Machine-learning estimates, not calculations

With ML-HSE06, we obtain for a Na_i interstitial beside Ag at a Zr site in monoclinic ZrO2 (remark: shallow levels aren't counted) a transition level above valence band (+1/0) of 0.64 eV.
With ML-HSE06, we obtain for Mn at an interstitial site paired with an empty N lattice site at nearest-neighbour distance in wurtzite AlN (space group P63mc) (remark: shallow levels aren't counted) a transition level above valence band (+1/0) of 3.61 eV.
Calculations on an interstitial Cu atom with the V_O defect as its nearest neighbour in monoclinic HfO2 with surrogate HSE06 (remark: shallow levels aren't counted) yield a +4/+3 thermodynamic level (from VBM) of 1.53 eV.
Calculations on the Re_C-Te_C pair in 3C-SiC (space group F-43m) with estimated HSE06 (remark: shallow levels aren't counted) yield a +4/+3 level, VBM-referenced of 0.61 eV.
Calculations on Bi substituting for C immediately neighbouring interstitial F in C (space group Fd-3m) with ML-predicted HSE06 (remark: shallow levels aren't counted) yield a transition level above valence band (0/-1) of 4.64 eV.
Calculations on the nearest-neighbour configuration of As at a site normally held by N and a single F atom replacing N in wurtzite GaN with ML-estimated HSE06 (remark: shallow levels aren't counted) yield a thermodynamic charge transition level (+2/0) from the valence band of 2.37 eV.
With ML-predicted HSE06, we obtain for a C_Si substitution next to Li substituting for Si in β-Si3N4 (remark: shallow levels aren't counted) a -2/-3 ionization level above the VBM of 2.76 eV.
Calculations on a Cl_i interstitial beside an Ag atom occupying an Al site in α-Al2O3 (space group R-3c) with ML-estimated HSE06 (remark: shallow levels aren't counted) yield a location of ε(+2/+1) above the valence band edge of 0.24 eV.